Estimates, from a fitted model

Columns: ML-estimated band gap [electron-volts]; ML-estimated thermal conductivity [W m⁻¹ K⁻¹]; ML-estimated atomic volume Ω [Å³]; ML-estimated Young modulus [GPa]
orthorhombic FNa2O4PZn (Pbcn): 6.0 1.9 12.02 80
Gd2NiO4: 3.5 3.0 12.44 180
LiCdAs: 0.60 4.4 20.2 80
LiS6Sb3Sn: 1.5 0.8 23.7 42
Ba1.4Ca0.6TbCe0.018NbO6.036: 3.8 1.8 14.59 190
Ca2OS6Si2Sr: 4.1 1.3 21.9 62
Br2TaTe2: 0.9 1.5 29.6 36
orthorhombic K2MgMo2O8 (Pbca): 4.2 1.7 16.98 44